Estimates from a network trained on simulations for materials that may not exist (not first-principles results)

Within ML-r2SCAN+U, Ca3Cu6O10Zn in P2, monoclinic is found to have an effective mass of a hole (m*h) of 1.38 m0. amorphous Ga0.47Mg0.43Ti0.1O0.71N0.42 was studied in ML-DFT (r2SCAN) (remark: a learned potential made the glass), where its predicted bandgap with tail states equals 2.42 eV.